These calculated values have been blurred a little, so none is exact.

The approximate HSE06 result for the migration barrier (in all three dimensions) of interstitial Sn diffusion in indium phosphide (F$\bar{4}$3m, zinc-blende, q=0) is about 0.53 eV.
In the case of interstitial F diffusion in titanium (P6$_3$/mmc, hcp), the migration barrier (in all three dimensions) from approximate r²SCAN is about 1.1 eV.
Evaluating the migration barrier (in all three dimensions) for interstitial Ag diffusion in silicon carbide (F$\bar{4}$3m, 3C, q=+1) with approximate HSE06 gives about 1.10 eV.
If approximate HSE06 is used for vacancy-mediated La diffusion on the Ti sublattice in titanium dioxide (I4$_1$/amd, anatase, q=-5), the resulting migration barrier (along [1 0 0]) is about 2.03 eV.
The predicted migration barrier (in all three dimensions) for Ti migration by the vacancy mechanism in GaP (F-43m, zinc-blende, on Ga's site, paired with a vacancy of Ga, charge -2), using approximate r²SCAN, is 1.92 eV.
The table lists the approximate r²SCAN migration barrier (along [0 0 1]) for interstitial Li diffusion in germanium dioxide (P3$_1$21, α-quartz, q=+1) as about 0.17 eV.
Here the migration barrier (in all three dimensions) for interstitial Co diffusion in YAG (Ia$\bar{3}$d, garnet, q=+3, unpaired electrons: 4) is given by approximate HSE06 as 0.7 eV.
Result for Pt migration by the interstitial mechanism in InP (F-43m, zinc-blende, charge +1, unpaired electrons: 1), approximate r²SCAN level, migration barrier (in all three dimensions): about 1.32 eV.
Approximate r²SCAN migration barrier (in all three dimensions) for vacancy-mediated In diffusion on the Pt sublattice in platinum (Fm$\bar{3}$m, fcc): about 0.89 eV.
Going by approximate HSE06, the migration barrier (along [0 1 0]) for S migration by the interstitial mechanism in Ga2O3 (C2/m, β-phase, charge +2) should be 0.50 eV.
Next is interstitial N diffusion in zinc telluride (F$\bar{4}$3m, zinc-blende, q=-1) (remark: The final single points moved r2SCAN's barrier by +0.13 eV, so it depends on the k-points, or on which electronic state a run finds), where approximate HSE06 puts the migration barrier (in all three dimensions) at about 0.70 eV.
If approximate r²SCAN is used for vacancy-mediated B diffusion on the Y sublattice in yttrium oxyfluoride (R$\bar{3}$m, rhombohedral, q=-3) (remark: The lowest form's or the saddle's largest moves, in the smaller cell and then in HSE06, add up to over 0.8 Å, so HSE06's value is less sure), the resulting migration barrier (within the (0 0 1) plane) is about 2.81 eV.
The approximate HSE06 value of the migration barrier (in all three dimensions) for vacancy-mediated Al diffusion on the Sn sublattice in tin dioxide (P4$_2$/mnm, rutile, q=-5) (remark: The guest and the vacancy have formal charges of one sign, so they may repel, and be kept together only by the definition) is about 2.57 eV.
With exchange and correlation described by approximate r²SCAN, the migration barrier (in all three dimensions) for interstitial Cl diffusion in lithium tantalate (R3c, rhombohedral, q=-1) (remark: In r2SCAN another form that isn't compact lies up to 0.3 eV below the one that the barrier counts from) is about 1.20 eV.
When interstitial Ni diffusion in silicon carbide (F$\bar{4}$3m, 3C, q=0) is treated with approximate HSE06, the migration barrier (in all three dimensions) is 2.42 eV.
The approximate HSE06 functional places the migration barrier (in all three dimensions) for interstitial La diffusion in zinc telluride (F$\bar{4}$3m, zinc-blende, q=+3) (remark: The r2SCAN search in the smaller supercell gave a path whose top lies 0.3 eV above this path's highest saddle in that same cell) at 0.13 eV.
Question: For interstitial Sn diffusion in ordered Si$_{0.5}$Ge$_{0.5}$ (F$\bar{4}$3m, ordered zinc-blende, q=+2) (remark: In r2SCAN, at the highest saddle, a mostly empty level lies below the host's valence edge, so the defect may not quite hold this charge there; At the highest saddle the closed shell isn't the lowest electronic state), what is the migration barrier (in all three dimensions) in approximate r²SCAN? Answer: about 1.5 eV.
Note that the approximate HSE06 migration barrier (in all three dimensions) for vacancy-mediated N diffusion on the C sublattice in silicon carbide (F$\bar{4}$3m, 3C, q=+2, unpaired electrons: 1) is about 4.73 eV.
